formula; functional; remark; conduction band discontinuity ΔE_c (positive if higher in In₀.₁₈₇₅Al₀.₈₁₂₅N) [eV]
Al0.875Ga0.125N/In0.1875Al0.8125N on Al0.625Ga0.375N(0001); ML-HSE06 with spin–orbit coupling; this method failed a lab check; -0.93